Machine-learning estimates, not calculations

Q: What does ML-predicted r2SCAN give for Mo migration by the vacancy mechanism in SiC (space group F-43m) (3C, on Si's site, paired with a vacancy of Si, charge 0)?
A: The migration barrier is 5.19 eV.

Task: estimate the ML-r2SCAN result for diffusion of interstitial palladium in bixbyite Sc<sub>2</sub>O<sub>3</sub> (net charge 0).
Answer: migration barrier 0.97 eV

Task: estimate the ML-estimated r2SCAN result for diffusion of interstitial phosphorus in AlN (net charge +5).
Answer: migration barrier 3.05 eV

Task: estimate the ML-r2SCAN result for diffusion of interstitial iron in rhombohedral LaAlO<sub>3</sub> (singly positive).
Answer: migration barrier 1.88 eV

Q: What does estimated r2SCAN give for F migration by the interstitial mechanism in SrTiO3 (space group I4/mcm) (tetragonal, charge -1)?
A: The migration barrier is 1.11 eV.

Task: estimate the ML-predicted r2SCAN result for La migration by the interstitial mechanism in ZnTe (space group F-43m) (zinc-blende, charge +1).
Answer: migration barrier 1.15 eV

Q: What does ML-estimated r2SCAN give for diffusion of interstitial zirconium in cuprite Cu<sub>2</sub>O (doubly positive)?
A: The migration barrier is 0.67 eV.

Q: What does surrogate r2SCAN give for diffusion of interstitial phosphorus in ZnSe (singly negative)?
A: The migration barrier is 0.83 eV.

Task: estimate the ML-predicted r2SCAN result for Hf migration by the vacancy mechanism in ZnS (space group F-43m) (zinc-blende, on Zn's site, paired with a vacancy of Zn, charge 0).
Answer: migration barrier 1.59 eV

Q: What does ML-predicted r2SCAN give for vacancy-assisted diffusion of substitutional strontium on carbon sites in diamond-cubic C (doubly negative)?
A: The migration barrier is 8.82 eV.

Q: What does ML-r2SCAN give for diffusion of interstitial platinum in CdTe (singly positive)?
A: The migration barrier is 0.48 eV.

Task: estimate the estimated HSE06 result for diffusion of interstitial platinum in tetragonal SnO (net charge 0).
Answer: migration barrier 0.88 eV

Task: estimate the estimated HSE06 result for Ru migration by the interstitial mechanism in GaSb (space group F-43m) (zinc-blende, charge +1).
Answer: migration barrier 0.71 eV

Task: estimate the ML-estimated r2SCAN result for diffusion of interstitial scandium in β-Ga<sub>2</sub>O<sub>3</sub> (triply positive).
Answer: migration barrier 0.89 eV

Q: What does surrogate r2SCAN give for diffusion of interstitial iron in rutile TiO<sub>2</sub> (triply positive)?
A: The migration barrier is 0.78 eV.

Task: estimate the surrogate r2SCAN result for Hf migration by the interstitial mechanism in Y3Al5O12 (space group Ia-3d) (garnet, charge +4).
Answer: migration barrier 1.8 eV

Q: What does surrogate r2SCAN give for diffusion of interstitial beryllium in rhombohedral YOF (doubly positive)?
A: The migration barrier is 1.09 eV.